# Surrogate-model predictions (not first-principles results)

ML-r2SCAN+rVV10 gives bilayer Sb2Te (remark: this method failed a lab check) a work of separation of 0.37 J/m².